We used a machine-learned model to estimate what the named method would give for every value below; these are not calculations or measurements. Some random noise has been added.

For reference, the ML-predicted HSE capture energy (drop in energy on adding one neutral interstitial to the neutral cluster) for the Si4V complex in Ge (germanium) with interstitial hafnium attached is 3.9 eV.
Applied to substitutional Mg on the Ge site next to substitutional Ta on the Si site in zinc-blende Si0.5Ge0.5 (ordered alloy), ML-predicted HSE gives the binding energy (positive if they attract) (between neutral defects) as about 2.8 eV.
Method: ML-predicted HSE; property: attachment energy (one extra neutral interstitial joining a neutral cluster, positive if bound); structure: the defect in silicon made by adding one cobalt atom in an interstitial position to a vacancy decorated with one As on adjacent substitutional sites; value: 4.14 eV.
For the binding energy of the complex for neutral defects (positive if bound) of Mg substituting for Ge paired with interstitial Sc in zinc-blende Si0.5Ge0.5 (alloy with ordered site occupancy), ML-predicted HSE yields 2.3 eV.
If you need the interstitial trapping energy (energy before capture minus energy after, neutral charge states throughout) for silicon containing a single oxygen interstitial attached to a vacancy decorated with three Sn on adjacent substitutional sites, ML-predicted HSE gives 1.6 eV.
